Estimates from a network trained on simulations for real and hypothetical materials (not simulated directly).

- ordered AgBiSe0.5S1.5(0 3 1) surface [Imm2]: ML-r2SCAN+rVV10 γ_surf 0.51 J m-2
- ordered Ge0.125Si0.875O2(1 0 0) surface [Immm], from the bulk band edges: ML-hybrid DFT (HSE06) ionization potential 9.73 eV
- TiCaP4O12 [C2/c], temperature: 300 K: ML-r2SCAN+U lattice thermal conductivity without isotope scattering 1.46 W/(m K)
- tugarinovite-structured WO2(100) with a Fe(110) overlayer: ML-r2SCAN+rVV10 (remark: this method failed a lab check) ideal work of separation 2.56 J m-2
- AlScAu2(0 0 1) surface [P-4m2]: ML-DFT (r2SCAN) S adsorption energy (r2SCAN) -1.91 eV
- amorphous SiO2 covered by Pb3Ti: ML-DFT (r2SCAN) (remark: a learned potential made the glass; this method failed a lab check) EWF 3.99 eV
- amorphous Si0.48Al0.36Zr0.16O1.54N0.19: ML-r2SCAN+rVV10 (remark: a learned potential made the glass) Young's modulus E 110 GPa
- BiRhO3 [C2/m], (11-2) surface, from the bulk band edges: ML-hybrid DFT (HSE06) ionization potential 5.34 eV